compound, theory, remark, static relative permittivity
"amorphous Ta–La–Al–O (19.1 at.% Ta, 8.7 at.% La, 4.5 at.% Al and 67.6 at.% O)", ML-r2SCAN meta-GGA, a learned potential made the glass, 19
"amorphous Ta–Zr–Bi–O (17.2 at.% Ta, 9.1 at.% Zr, 5 at.% Bi and 68.7 at.% O)", ML-r2SCAN meta-GGA, a learned potential made the glass, 22
"amorphous Zr–Y–Si–O (13.4 at.% Zr, 12 at.% Y, 9.9 at.% Si and 64.7 at.% O)", ML-r2SCAN meta-GGA, a learned potential made the glass, 16
"amorphous Ti–Ta–La–O (13.5 at.% Ti, 10.9 at.% Ta, 8.6 at.% La and 67.1 at.% O)", ML-r2SCAN meta-GGA, a learned potential made the glass, 24
"amorphous Si–Ta–Ca–O (15.3 at.% Si, 12 at.% Ta, 6 at.% Ca and 66.7 at.% O)", ML-r2SCAN meta-GGA, a learned potential made the glass, 9
"amorphous Si–Zr–Mg–O–N (21.8 at.% Si, 11.3 at.% Zr, 5.8 at.% Mg, 39.1 at.% O and 22 at.% N)", ML-r2SCAN meta-GGA, a learned potential made the glass, 12
amorphous Si₀.₄₄N₀.₃₇C₀.₁₉ (2.741 g/cc), ML-r2SCAN meta-GGA, a learned potential made the glass, 9
amorphous Ge43Sb33Se24, ML-r2SCAN meta-GGA, a learned potential made the glass, 29
"amorphous Zn–Ca–B–W–O (20.8 at.% Zn, 11.3 at.% Ca, 6.1 at.% B, 5.2 at.% W and 56.7 at.% O)", ML-r2SCAN meta-GGA, a learned potential made the glass, 13
amorphous SiB0.351 (2.376 g/cm3), ML-r2SCAN meta-GGA, a learned potential made the glass, 20
"amorphous Nb–Ta–Te–Zn–O (15.6 at.% Nb, 7 at.% Ta, 4.9 at.% Te, 3.1 at.% Zn and 69.4 at.% O)", ML-r2SCAN meta-GGA, a learned potential made the glass, 22
amorphous Ti53Hf33Nb14 oxide, ML-r2SCAN meta-GGA, a learned potential made the glass, 25